Compound, Symmetry, Method, Remark, Maximum zone-center phonon frequency (no LO-TO splitting) [cm⁻¹]
CaMg2Al, "Pnma, No. 62", ML-DFT (r2SCAN), without LO-TO splitting, 317
K4GeSi2F14, "P-1, No. 2", ML-DFT (r2SCAN), without LO-TO splitting, 790
boron sulfide (B2S3), "Cc, No. 9", ML-r2SCAN+rVV10, without LO-TO splitting, 812
KCuZnF6, "I222, No. 23", ML-DFT (r2SCAN), without LO-TO splitting, 559
AlBAs3W3, "Pmmm, No. 47", ML-DFT (r2SCAN), without LO-TO splitting, 710
distrontium cerate (Sr2CeO4), "C2/m, No. 12", ML-r2SCAN0, without LO-TO splitting, 587
TlSrAsO4, "P2_12_12_1, No. 19", ML-DFT (r2SCAN), without LO-TO splitting, 829
K6Rb3Nb8V4O36, "P-1, No. 2", ML-DFT (r2SCAN), without LO-TO splitting, 1018
Ni3HfO5, "P3, No. 143", ML-r2SCAN+U, without LO-TO splitting, 684
Lu4C7, "P2_1/c, No. 14", ML-DFT (r2SCAN), without LO-TO splitting, 1766
CuC6F5, Cmcm, ML-r2SCAN+rVV10, without LO-TO splitting, 1722
Mn2Sn2PdO7, P4/mmm, ML-r2SCAN+U, without LO-TO splitting, 691
NdScV2O8, Cmme, ML-DFT (r2SCAN), without LO-TO splitting, 945
NiMn2Ti3(NbO4)6, "R3, No. 146", ML-r2SCAN+U, without LO-TO splitting, 884
Si15SnCl8F56, C2/c, ML-DFT (r2SCAN), without LO-TO splitting, 1039
BaY2Ga3Mo3O12, "Pc, No. 7", ML-r2SCAN+U, without LO-TO splitting, 723